Predictions of a model fitted to DFT (not simulated directly)

formula	space group	method	Poisson ratio
AsO8P2V	P21/m	ML-r2SCAN+U	0.181
Y4AsC2Bi	P-6m2	ML-r²SCAN	0.260